Estimates, from a fitted model

For each compound: ML-estimated static dielectric constant; ML-estimated enthalpy of formation [eV/atom]; ML-estimated Debye temperature θ_D [kelvin]
Ag3PSe3 15.8, -0.15, 130
Mn₀.₂Fe₁.₈O₃ 21.5, -1.75, 570
Ge1 O6 Sm1 Ta1 23.9, -3.00, 450
Li5H2F7 8.0, -2.80, 560
Gd2 Hg1 Mn4 Nb2 O13 27.1, -2.63, 390
In2GeWO8 20.6, -2.01, 430
Al2 H4 Mo2 S11 7.3, -0.61, 240
Eu1 Ga3 H14 Na3 7.1, -0.22, 290
Cd₀.₉₃Zn₀.₀₇As₂ 17.0, -0.09, 220
LaEr₀.₇Yb₀.₃O₃ 24.0, -3.85, 380
Ba2 Mg1 O7 Zr2 27.0, -3.55, 500
Na2ZrCl6 7.1, -2.14, 200
Hg₀.₉Co₀.₁NO₃ 7.7, -0.44, 170
Hf3 O8 Si1 16.4, -3.67, 480
DyTl6AsSe9O31 13.9, -1.10, 210
Bi2 Mg1 S4 39.7, -0.67, 210
BaVNi2H7O9 8.0, -1.57, 410
Ca1 O9 Si3 Zr1 (P6̄c2, No. 188) 8.0, -3.35, 610
Ba2 Br1 O3 Sc1 16.7, -3.32, 300
V₀.₀₀₅₅NbTi₀.₀₀₀₅Cu₀.₀₀₇BiO₄.₀₂₂ (Pnna, No. 52) 47.5, -2.21, 310
Cs1 Hf1 O6 W1 21.4, -2.81, 320
Ba2 Cl18 Ni7 6.1, -1.43, 220
Ba1.6Sr0.4YNbCe0.016O6.032 41.0, -3.42, 450
EuZnO3 19.7, -2.51, 390
Mn1 O3 Te1 13.3, -1.54, 310
Ge1 O6 S2 6.2, -1.43, 320
N2 O6 Zn1 5.3, -0.63, 280
H2 K1 N1 O3 4.95, -0.89, 260
EuSbO4 13.6, -2.57, 410
C1 Mn1 S3 9.2, -0.44, 290
B1 O8 V2 Y1 10.3, -2.84, 500
Al1 O6 Ta1 Zr1 23.5, -3.42, 600